Estimates, from a fitted model

Columns: ML-estimated bulk modulus [GPa]; ML-estimated linear thermal expansion coefficient [10⁻⁶/K]; ML-estimated enthalpy of formation [eV/atom]
F1 N1 Ti1, 129 11 -2.43
GeO, 39.6 16 -1.41
Fm-3m SnS0.93Se0.07, 39.8 19 -0.47
I1 O1 Ti1, 34.8 15 -2.19
BaEu2O12Ti2Zr2, 148 7.3 -3.57
Ag1 Cl3 K1, 23.8 33 -1.22
Fe1 Li1 O8 Se2, 49.9 14 -1.20
Fe4 Na1 Sn12, 77 18 -0.06
As1 Ru2, 219 10 -0.17
Ge1 N1 O1 Rb1, 69 13 -1.20
H1 Zr2, 106 9 -0.36
O7 Si2 Zn6, 106 6.4 -2.07
Mn2 O7 Os2, 174 6.0 -1.49
Yb2Co3O7, 184 7.9 -2.32
Ti2Mo5, 217 6.9 -0.13
Fm-3m Ni0.7Pt0.3, 214 12 -0.09
CeSbS, 73 15 -1.71
Ba2Y0.8Lu0.2Cu3O6.85, 111 15 -2.15
PrMnGe2S2N3, 85 8 -0.83
Re0.17Ir0.83, 362 5.8 -0.11
I4/mmm LaNi2Pb7, 56 19 -0.19
Co3 Ge3 In2, 129 13 -0.13
Ni0.96Fe0.04O, 192 11 -1.27
Ge1 O3 Sm1, 135 7.5 -2.91